Estimated by a model fitted to DFT

crystal & functional & remark & work of separation [J/m²] \\
\hline
Ibam Ti6Ge5(010) on Fm-3m Th(100) & ML-r2SCAN+rVV10 & - & 2.64 \\
cubic LaS (100) deposited on orthorhombic Na2PtO2 (010) & ML-r2SCAN+rVV10 & this method failed a lab check: work of separation & 1.01 \\
trigonal Zr5Te6 (10-10) deposited on Heusler Co2FeSi (111) & ML-r2SCAN+rVV10 & - & 2.87 \\
cubic VN (100) deposited on cubic ZrMo2 (111) & ML-r2SCAN+rVV10 & - & 3.41 \\
Al(001) on Al2O3(01−12) (corundum structure) & ML-r2SCAN+rVV10 & this method failed a lab check: a work of adhesion's change between two substrates & 1.07 \\
P63mc CdS(0001)B on P-3m1 La2O2Se(0001) & ML-r2SCAN+rVV10 & - & 0.85 \\
P6/mmm YCu5(11-21) on P6/mmm HfB2(10-11) & ML-r2SCAN+rVV10 & - & 3.43 \\
cubic Mo3Si (110) deposited on cubic MgTe2 (100) & ML-r2SCAN+rVV10 & this method failed a lab check: work of separation & 2.7 \\
cubic SrPd2 (111) deposited on monoclinic Ag2SiS3 (001) & ML-r2SCAN+rVV10 & this method failed a lab check: work of separation & 1.69 \\
orthorhombic FeAl6 (100) deposited on fcc Pb (110) & ML-r2SCAN+rVV10 & - & 1.21 \\
orthorhombic V2B3 (010) deposited on cubic LaCd (100) & ML-r2SCAN+rVV10 & - & 2.6 \\
Pm-3n Nb3Sn(110) on Pbca HfO2(010) & ML-r2SCAN+rVV10 & this method failed a lab check: work of separation & 2.35 \\